crystal; symmetry; case; method; remark; result
Rh (110)/ML WSSe (Se side down); -; -; ML-r2SCAN+rVV10 with HSE06 band edges; this method failed a lab check; electron barrier 1.08 eV
P42/nmc ZrO2(001) on Pmc21 AlInN2(100) [wurtzite (11-20)]; -; -; ML-r2SCAN+rVV10 with HSE06 band edges; -; valence offset (film less substrate) -1.87 eV
Rb3NaGa4O8; P4/mcc; temperature: 300; ML-DFT-r2SCAN; -; mean lattice thermal conductivity with one isotope of each element at 300 K by the Boltzmann equation in r2SCAN 1.66 W/(m K)
monoclinic Ag1 La2 O6 Sb1; P2₁/c, monoclinic; -; ML-DFT-r2SCAN; -; electronic permittivity by r2SCAN 4.51
monoclinic C₁₂H₆Cl₄; C2/c, monoclinic; -; ML-DFT-HSE06; -; estimated band gap 4.30 eV
monoclinic N3 S3 Sc4 Y2; C2/c, monoclinic; -; ML-DFT-r2SCAN; -; formation energy -2.10 eV/atom
AlAs/GaAs₀.₅P₀.₅ heterojunction, coherently strained to (110)-oriented GaAs; -; -; ML-HSE06+SOC; this method failed a lab check; hole barrier from the first layer into the second -0.41 eV
tetragonal Ag2 Ca1 Ge1 (001); P4/nmm, tetragonal; -; ML-DFT-r2SCAN; -; work function 2.91 eV
hexagonal As4 Mn7; P6̄m2, hexagonal; -; ML-DFT-r2SCAN; -; shear modulus 38.9 GPa
cubic ZnAl₂S₄ (100)/cubic TiNiSn (110) interface; -; -; ML-r2SCAN+rVV10; this method failed a lab check; work of separation 1.74 J/m²
tetragonal ZrSiO₄ (110)/rhombohedral Sb₂Te₂Se (0001); -; -; ML-r2SCAN+rVV10 with HSE06 band edges; -; valence offset (film less substrate) -4.63 eV
NbIr on AlAs(001); -; -; ML-DFT-r2SCAN; -; interface energy 1.01 J/m²
AuNb2S4; R-3m; -; ML-r2SCAN+rVV10; -; formation energy -1.04 eV/atom
Sb7Te; R3m; (11-20) surface; ML-r2SCAN+rVV10; -; work function 4.39 eV
Li2SnO3; C2/c; at 300 K; ML-DFT-r2SCAN; -; isotopically pure lattice thermal conductivity 2.60 W/(m K)
monoclinic Co1 O8 P2 Zr1; P2₁/m, monoclinic; neutral V_O center, O-rich conditions; ML-r2SCAN+U; -; formation energy 4.76 eV